Estimates from a network trained on simulations for materials that may not exist (not first-principles results).

Calculations on monolayer PtS2 on Y(10-10) with ML-r2SCAN+rVV10 yield a work of adhesion W_adh for rigid separation of 5.84 J m⁻².
Calculations on a bilayer of MnTe with ML-r2SCAN+rVV10 (remark: this method failed a lab check) yield a work of adhesion of 0.318 J m⁻².
Calculations on GeHg2S4 [I-4] with ML-r2SCANh yield a static εr of 14.8.
Calculations on C7H7NO2S [P21/c] with ML-r2SCAN+rVV10 yield a hole effective mass of 7.1 m₀.